Surrogate-model predictions for possibly hypothetical materials (not simulated directly):

Calculations on Ta3Mn3Nb3Mo3Pd4W3 (F-43m) with ML-r2SCAN meta-GGA yield a modulus of rigidity (G) of 94 GPa.
Calculations on Mo$_{17}$O$_{24}$ (#148) with ML-r2SCAN+U+rVV10 yield a modulus of rigidity (G) of 55 GPa.
Calculations on Cu$_{5}$Sn (#164) with ML-DFT (PBEsol) yield a modulus of rigidity (G) of 38 GPa.
Calculations on NiB$_{4}$O$_{7}$ (#31) with ML-r2SCAN+rVV10 yield a modulus of rigidity (G) of 145 GPa.
Calculations on Ga3AsO7 (R3m) with ML-r2SCAN meta-GGA yield a modulus of rigidity (G) of 68 GPa.
With ML-r2SCAN meta-GGA, we obtain for Sc$_{7}$Rh$_{2}$Ag$_{2}$ (#44) a modulus of rigidity (G) of 26 GPa.
Calculations on Ag4ZnP12 (P21/c) with ML-r2SCAN meta-GGA yield a modulus of rigidity (G) of 32 GPa.
With ML-r2SCAN meta-GGA, we obtain for NaGd$_{4}$NbO$_{9}$ (#15) a modulus of rigidity (G) of 60 GPa.
With ML-r2SCAN meta-GGA, we obtain for La$_{9}$Mg$_{3}$ScAl$_{10}$Ru (#215) a modulus of rigidity (G) of 33 GPa.
Calculations on praseodymium oxychloride (#148) with ML-r2SCAN+rVV10 yield a modulus of rigidity (G) of 30 GPa.
Calculations on BaCaMg$_{2}$In$_{2}$ (#164) with ML-r2SCAN meta-GGA yield a modulus of rigidity (G) of 22 GPa.
Calculations on Sr$_{6}$Zn$_{16}$Cr$_{39}$W$_{9}$ (#38) with ML-r2SCAN meta-GGA yield a modulus of rigidity (G) of 52 GPa.
With ML-r2SCAN meta-GGA, we obtain for Zn$_{2}$In$_{2}$Si$_{6}$As$_{2}$P$_{2}$Se (#4) a modulus of rigidity (G) of 45 GPa.
Calculations on TiNb$_{2}$Te$_{2}$Se$_{6}$ (#129) with ML-r2SCAN+rVV10 yield a modulus of rigidity (G) of 24 GPa.
Calculations on YInGa$_{6}$ (#113) with ML-r2SCAN meta-GGA yield a modulus of rigidity (G) of 23 GPa.
With ML-r2SCAN meta-GGA, we obtain for SePdPtCu (#164) a modulus of rigidity (G) of 31 GPa.